Estimated by a model fitted to DFT

Crystal; System; Functional; Result
tetragonal ZrO2; Cd interstitial, q = 0; estimated r2SCAN; long-range migration barrier 1.26 eV
zircon-type HfSiO4; Si in place of one Hf atom beside Sb on the Hf site; ML-estimated HSE06; stabilization energy of the pair in Sb_Hf(-1) + Si_Hf(-1) → Sb_Hf–Si_Hf(-2) 0.28 eV